Wherever a method is named below, the value is a machine-learned estimate of what it would give, not a calculation or measurement. Some random noise has been added.

The surrogate r²SCAN+rVV10 impurity-modified work of separation for gold(111) on B-terminated ditungsten boride (001) with N at 8.7 atoms per nm² trapped beneath the film (remark: this method has passed no lab check, and failed one on pairs that react) is 1.0 J m-2.
With surrogate HSE06, the binding energy (positive if they attract) (between neutral defects) for interstitial Au next to interstitial Cr in hexagonal La2O3 (P-3m1) is 3.8 eV.
The table lists the surrogate HSE06 association energy (neutral defects, positive = bound) for Li on Ge's site next to Nb on Si's site in zinc-blende SiGe (F-43m, an ordered alloy) as 3.52 eV.
Using surrogate HSE06, we find that the pairing energy for neutral pair from neutral constituents (isolated defects minus complex) for Mg on Hf's site next to interstitial Pd in HfO2 (Pca21) is 5.54 eV.
What does surrogate HSE06 give for the interstitial detachment energy (cost of moving the added interstitial far from the cluster, all species neutral) of S at an interstitial site held at the P4V complex in Si? 1.6 eV.
Surrogate r2SCAN predicts the segregation energy for substitutional Sb on the Si site at the interface between erbium monosulfide and silicon(111) (remark: an idealized interface) to be about -1.2 eV.
For the E_b (neutral pair from neutral constituents, > 0 is attractive) for the niobium-carbon pair (Nb_{Si}–C_{i}) in zinc-blende Si0.5Ge0.5 (ordered alloy structure), the surrogate HSE06 value is 2.8 eV.
The surrogate r²SCAN+rVV10 work of separation (relaxed, with the impurity staying on whichever surface gives the lower energy) for an interface holding 5.9 atoms/nm² of N between niobium(110) and tetragonal zirconia-structured zirconia(101) (remark: this method failed a lab check: a work of adhesion's change between two substrates) is 1.94 J m-2.
